Predictions of a model fitted to DFT for real and hypothetical materials (not first-principles results):

With ML-DFT-HSE06, we obtain for Rb2TiF2Cl4 (I4/mmm, No. 139) an estimated Eg of 3.9 eV.
With ML-DFT-HSE06, we obtain for Na2VLaC4 (Pm, No. 6) an estimated Eg of 0.0 eV.
With ML-DFT-HSE06, we obtain for SrHAt (P4/nmm) an estimated Eg of 3.7 eV.
Calculations on In2Sn16HgSb12As7 (P-6, No. 174) with ML-DFT-HSE06 yield an estimated Eg of 0.0 eV.